Surrogate-model predictions

| Crystal | Method | Remark | W_sep [J m-2] |
|---|---|---|---|
| tetragonal CuAu (101) deposited on monoclinic V₂O₅ (001) | ML-r²SCAN+rVV10 | this method failed a lab check: work of separation | 0.72 |
| A15 Nb₃Au (100) deposited on hexagonal FeSn (202̄1) | ML-r²SCAN+rVV10 | - | 3.24 |
| tetragonal MnIr (101) deposited on hexagonal Ti (101̄0) | ML-r²SCAN+rVV10 | - | 4.67 |
| hexagonal Be (0001) deposited on AlB2-type YbSi₂ (112̄0) | ML-r²SCAN+rVV10 | - | 1.74 |